Surrogate-model predictions

4H-SiC (space group P63mc), Ge on C's site next to Mg on Si's site by surrogate HSE06 (remark: shallow levels aren't counted) → trap level Et − Ev (-/2-) 2.13 eV
zinc-blende gallium monophosphide (space group #216), substitutional B on the Ga site adjacent to substitutional Ba on the Ga site by ML-predicted HSE06 (remark: shallow levels aren't counted) → trap level Et − Ev (+/0) 0.28 eV
α-quartz silicon(IV) oxide (space group #154), substitutional P on the O site adjacent to substitutional P on the Si site by ML-estimated HSE06 → association energy (positive = bound) for (P_O–P_Si)••• formed from P_O•• + P_Si• -0.45 eV
monoclinic hafnium(IV) oxide (space group #14), substitutional Si on the O site adjacent to an interstitial Li atom by ML-estimated HSE06 → association energy (positive = bound) for (Si_O–Li_i)••••• formed from Si_O•••• + Li_i• -0.33 eV
monoclinic zirconium(IV) oxide (space group #14), substitutional Se on the O site adjacent to substitutional Sr on the Zr site by surrogate HSE06 → association energy (positive = bound) for (Se_O–Sr_Zr)′′ formed from Se_O× + Sr_Zr′′ 0.39 eV
CuAu-I ordered GaInAs2 (space group #115), substitutional Be on the Ga site adjacent to substitutional Li on the In site, long-range-ordered alloy by ML-estimated HSE06 → association energy (positive = bound) for (Be_Ga–Li_In)× formed from Be_Ga′ + Li_In× + h⁺ 0.2 eV
hafnium zirconate (space group #7), missing O atom adjacent to an interstitial Na atom, long-range-ordered alloy by surrogate HSE06 → association energy (positive = bound) for (v_O–Na_i)′′ formed from v_O′′ + Na_i× 1.22 eV
diamond-cubic Ge (space group Fd-3m), C on Ge's site next to interstitial vanadium (V, which isn't a vacancy) by ML-estimated HSE06 → association energy (positive = bound) for (C_Ge–vanadium_i)•• formed from C_Ge× + vanadium_i•• 0.14 eV
bixbyite yttrium sesquioxide (space group #206), Al_i migration, q = -1 by ML-r²SCAN → migration barrier 1.28 eV
wurtzite gallium mononitride, substitutional F on the N site adjacent to an interstitial Cl atom by ML-estimated HSE06 → association energy (positive = bound) for (F_N–Cl_i)••• formed from F_N•• + Cl_i• -0.68 eV
zinc-blende boron monoarsenide (space group #216), Hf_i migration, q = +1 by ML-estimated HSE06 → migration barrier 3.04 eV
rutile tin(IV) oxide (space group #136), substitutional Ag on the Sn site adjacent to a missing Sn atom by ML-estimated HSE06 → association energy (positive = bound) for (Ag_Sn–v_Sn)•• formed from Ag_Sn• + v_Sn× + h⁺ 2.37 eV